Surrogate-model predictions

compound	case	functional	result
bulk hexagonal BN	Cl_N-V_N pair	ML-predicted HSE06	binding energy of the pair in charge state 0 2.21 eV
α-Al2O3	substitutional Mg on the Al site and a single Mg atom replacing Al on neighbouring sites	surrogate HSE06	fixed-charge binding energy (q = +1) 0.51 eV
4H-SiC	Sc_Si-O_i complex	ML-estimated HSE06	binding energy (attraction positive) for Sc_Si(-1) + O_i(0) → Sc_Si–O_i(-1) 0.73 eV
diamond (C)	first-neighbour pair formed by Mg at a site normally held by C and Sb substituting for C	ML-predicted HSE06	binding energy (positive if they attract) (Mg_C(-2) + Sb_C(+1) → Mg_C–Sb_C(-1)) 2.48 eV
β-Ga2O3	Fe substituting for Ga with the Co interstitial as its nearest neighbour	surrogate HSE06	pair binding energy at total charge 0 0.75 eV
diamond cubic elemental silicon	substitutional Bi adjacent to vanadium in an interstitial position	surrogate DFT-HSE06	binding energy (positive if they attract) (Bi_Si(+1) + vanadium_i(+1) → Bi_Si–vanadium_i(+2)) -0.15 eV
zircon, ZrSiO4	Hf on Zr's site next to interstitial C	ML-predicted HSE06	binding energy for Hf_Zr(0) + C_i(-1) → Hf_Zr–C_i(-1) 0.4 eV
Hf0.5Zr0.5O2 in hafnia's polar orthorhombic form, with Hf and Zr in alternate (001) planes	Al_Zr-Cu_i pair	estimated HSE06	binding energy of the neutral pair 4.82 eV